Learned estimates of DFT results for possibly hypothetical materials (not simulated directly)

* ZrNb (P4/nmm, tetragonal): ML-r2SCAN room-temperature resistivity 48 μΩ cm
* BaFe2Ga (R-3m, rhombohedral): ML-r2SCAN room-temperature resistivity 48 μΩ cm